{"compound": "Ca3LaVFe", "space_group": "Pc", "method": "ML-r2SCAN", "avg. Im ε_inter for λ from 800 to 2500 nm": 35}
{"compound": "Ca4B9O17", "space_group": "P1", "method": "ML-r2SCAN+U", "stiffness coefficient c13 [GPa]": 53}